# Values estimated by a neural network for real and hypothetical materials (not calculations)

Crystal, Functional, Result
hexagonal molybdenum diselenide (0001) covered by orthorhombic lanthanum yttrium oxide (001), ML-r²SCAN+rVV10 with HSE06 band edges, valence band lineup (LaYO3 measured from MoSe2) -0.74 eV
antiferroelectric lead zirconate (100) covered by orthorhombic rhodium(III) sulfide (010), ML-r²SCAN+rVV10 with HSE06 band edges, valence band lineup (Rh2S3 measured from PbZrO3) 0.28 eV
orthorhombic perovskite barium titanate (010) covered by trirutile magnesium antimonate (100), ML-r²SCAN+rVV10 with HSE06 band edges, valence band lineup (MgSb2O6 measured from BaTiO3) -0.59 eV
"Fm-3m KCl(100) on Pm-3m BaZrO3(100), fit 3", ML-r²SCAN+rVV10 with HSE06 band edges, valence band lineup (KCl measured from BaZrO3) -0.77 eV